Surrogate-model predictions

Q: What does ML-estimated r2SCAN+rVV10 give for Co(110) [Fm-3m]/ScF3(100) [Pm-3m] (remark: this method failed a lab check: work of separation)?
A: The W_sep is 0.45 J m⁻².

Q: What does ML-estimated r2SCAN+rVV10 give for P21/c XeF4(10-2) on Pnma YScO3(100)?
A: The W_sep is 2.06 J m⁻².

Task: estimate the ML-estimated r2SCAN+rVV10 result for I4/mcm Ta2B(001) on I-42d CdSnP2(100) (remark: this method failed a lab check: work of separation).
Answer: W_sep 3.14 J m⁻²

Task: estimate the ML-estimated r2SCAN+rVV10 result for P63/mmc Ta2AlC(0001) on F-43m NiMnSb(111).
Answer: W_sep 3.9 J m⁻²

Task: estimate the ML-estimated r2SCAN+rVV10 result for ZrSi2(001) [Cmcm]/ZrO2(001) [P42/nmc] (remark: this method failed a lab check: work of separation).
Answer: W_sep 1.5 J m⁻²

Task: estimate the ML-estimated r2SCAN+rVV10 result for Ni(111) [Fm-3m]/CuS(0001) [P63/mmc].
Answer: W_sep 2.44 J m⁻²

Task: estimate the ML-estimated r2SCAN+rVV10 result for P4/nmm SrHCl(001) on I4/mmm Ba2ZrO4(001).
Answer: W_sep 0.48 J m⁻²

Task: estimate the ML-estimated r2SCAN+rVV10 result for NdCd(110) [Pm-3m]/NdSe(100) [Fm-3m].
Answer: W_sep 1.29 J m⁻²

Q: What does ML-estimated r2SCAN+rVV10 give for CuCrO2(1-102) [R-3m]/Mg2NF(001) [I41/amd]?
A: The W_sep is 1.58 J m⁻².

Q: What does ML-estimated r2SCAN+rVV10 give for Pm-3m TiRu(100) on P63/mmc PtSn(10-11)?
A: The W_sep is 4.19 J m⁻².

Task: estimate the ML-estimated r2SCAN+rVV10 result for Pm-3m TiRe(110) on Pm-3m VTc(111).
Answer: W_sep 5.02 J m⁻²

Task: estimate the ML-estimated r2SCAN+rVV10 result for MgB2(10-10) [P6/mmm]/AlInAs2(001) [P-4m2] [zincblende (100)] (remark: this method failed a lab check: work of separation).
Answer: W_sep 1.54 J m⁻²

Q: What does ML-estimated r2SCAN+rVV10 give for Al(111) on a polar orthorhombic hafnia-type HfO2(110) substrate (remark: this method failed a lab check: a work of adhesion's change between two substrates)?
A: The W_sep is 1.38 J m⁻².

Q: What does ML-estimated r2SCAN+rVV10 give for P63/mmc Ta2AlC(0001) on I4/mmm Mn2Au(110)?
A: The W_sep is 4 J m⁻².

Q: What does ML-estimated r2SCAN+rVV10 give for Ta3Al2C(100) [P4132]/TiW(100) [Fd-3m] [bcc (100)]?
A: The W_sep is 5.49 J m⁻².

Task: estimate the ML-estimated r2SCAN+rVV10 result for Zr3Al3C5(0001) [P63/mmc]/La(0001) [P63/mmc].
Answer: W_sep 2.2 J m⁻²

Q: What does ML-estimated r2SCAN+rVV10 give for PtTe2(0001) [P-3m1]/BaNbO3(111) [Pm-3m]?
A: The W_sep is 1.71 J m⁻².

Task: estimate the ML-estimated r2SCAN+rVV10 result for CaMg2N2(0001) [P-3m1]/FeGa3(101) [P42/mnm].
Answer: W_sep 1.45 J m⁻²

Task: estimate the ML-estimated r2SCAN+rVV10 result for I4/mmm Pt2Si(100) on P63/mmc Zr(0001).
Answer: W_sep 4.27 J m⁻²

Task: estimate the ML-estimated r2SCAN+rVV10 result for P63/mmc Sr(10-11) on F-43m SiC(110) (remark: this method failed a lab check: work of separation).
Answer: W_sep 2.09 J m⁻²

Q: What does ML-estimated r2SCAN+rVV10 give for PbBr2(101) [Pnma]/Mg2SiO4(100) [Pnma]?
A: The W_sep is 0.8 J m⁻².

Q: What does ML-estimated r2SCAN+rVV10 give for Pt(111) [Fm-3m]/TaNi2(001) [I4/mmm]?
A: The W_sep is 4.62 J m⁻².

Q: What does ML-estimated r2SCAN+rVV10 give for Cr3C2(100) [Pnma]/ScF3(100) [Pm-3m] (remark: this method failed a lab check: work of separation)?
A: The W_sep is 0.91 J m⁻².

Task: estimate the ML-estimated r2SCAN+rVV10 result for Ti2AlC(0001) [P63/mmc]/TaN(11-20) [P-6m2].
Answer: W_sep 4.11 J m⁻²